Estimated by a model fitted to DFT

Calculations on Ge on Al's site next to interstitial Co in wurtzite AlN (P63mc) with ML-predicted HSE06 yield a binding energy of the pair in charge state +2 of -0.63 eV.
With ML-estimated HSE06, we obtain for C on the O sublattice adjacent to one Cl atom in place of a host O atom in quartz-type GeO2 (remark: shallow levels aren't counted) a transition level above valence band (+4/+3) of 0.22 eV.
Calculations on the nearest-neighbour pair of As occupying one Zr site and the O interstitial in baddeleyite (ZrO2) with ML-predicted HSE06 (remark: shallow levels aren't counted) yield a (+2/+1) level measured from the valence band maximum of 0.92 eV.
With surrogate HSE06, we obtain for a complex of Be on the In site and Ta substituting for In in bixbyite In2O3 a binding energy when E_F lies at the host's own trapped hole's level of -0.37 eV.
Calculations on a nearest-neighbor pair of an extra, interstitial K atom and a Be atom occupying a Ga site in β-Ga2O3 with ML-predicted HSE06 (remark: shallow levels aren't counted) yield a ε(+1/0) referenced to the valence band edge of 0.68 eV.
Calculations on the Si vacancy in the first coordination shell of P at a site normally held by C in 4H-SiC (P63mc) with ML-predicted HSE06 (remark: shallow levels aren't counted) yield a thermodynamic -2/-3 level above the valence band of 2.78 eV.
Calculations on the As_N-V_O complex in Si2N2O (Cmc21) with surrogate HSE06 yield a complex binding energy, As_N(0) + v_O(-1) → As_N–v_O(-1) of 1.14 eV.
Calculations on the 0 state of mobile interstitial Sn in GaP (zinc-blende) with ML-r2SCAN yield a rate-limiting migration barrier of 0.81 eV.
Calculations on C at an interstitial site immediately neighbouring Li on the Mg sublattice in MgO (Fm-3m) with ML-predicted HSE06 yield a binding energy associated with Li_Mg(-1) + C_i(-1) → Li_Mg–C_i(-2) of -0.07 eV.
With estimated HSE06, we obtain for the nearest-neighbour pair of one Sn atom in place of a host Ge atom and a single Si atom replacing Ge in diamond-cubic Ge (Fd-3m) a binding energy for E_F pinned at mid-gap of 0.01 eV.
Calculations on the Ga_i-Mn_i complex in wurtzite GaN (P63mc) with ML-estimated HSE06 yield an association energy for Ga_i(+3) + Mn_i(+1) → Ga_i–Mn_i(+4) of -0.82 eV.
Calculations on Y on the Ga site next to Zr replacing an In atom in CuAu-I ordered InGaAs2 (an ordered alloy) with ML-estimated HSE06 yield a binding energy in the neutral charge state of 0.04 eV.
With ML-estimated HSE06, we obtain for substitutional W on the Si site directly beside Be at an interstitial site in zircon, ZrSiO4 (remark: shallow levels aren't counted) a E_C − ε(0/-1) of 0.66 eV.
Calculations on B on Hf's site next to S on O's site in ferroelectric orthorhombic HfO2 with ML-HSE06 yield a binding energy associated with B_Hf(-3) + S_O(0) → B_Hf–S_O(-3) of 1.56 eV.
With ML-HSE06, we obtain for K on W's site next to Ta on W's site in bulk 2H-WSe2 a neutral binding energy of 0.93 eV.
Calculations on the C interstitial in the first coordination shell of an empty Cd lattice site in zinc-blende CdTe (F-43m) with ML-estimated HSE06 yield a binding energy (positive if they attract) (between neutral defects) of 1.8 eV.